ML estimates for real and hypothetical materials:

ML-r2SCAN gives amorphous Zn30In31Hf28Sn11 oxide (remark: a learned potential made the glass) a static dielectric constant of 17.
ML-r2SCAN predicts that a-Zn0.67Zr0.33O1.33 (remark: a learned potential made the glass) has a static dielectric constant of 18.
ML-r2SCAN gives amorphous Al74Si26 oxynitride with 90% N (remark: a learned potential made the glass) a static dielectric constant of 10.
ML-r2SCAN predicts that amorphous In56Zn27Ga17 oxide (remark: a learned potential made the glass) has a static dielectric constant of 15.
ML-r2SCAN predicts that a-Ti0.38Si0.24Al0.22B0.16O1.81 (remark: a learned potential made the glass) has a static dielectric constant of 9.
ML-r2SCAN predicts that a-Hf0.52Ti0.35Pb0.13O1.87 (remark: a learned potential made the glass) has a static dielectric constant of 23.
ML-r2SCAN predicts that a-Sr0.54Sc0.46O1.23 (remark: a learned potential made the glass) has a static dielectric constant of 15.
ML-r2SCAN predicts that a-Ge42Se40Te18 (remark: a learned potential made the glass) has a static dielectric constant of 18.